formula  theory  remark  work of separation W_sep [J m-2]
R-3 MgPSe3(0001) on P-43m Cu3NbSe4(110)  ML-r2SCAN+rVV10  this method failed a lab check  0.4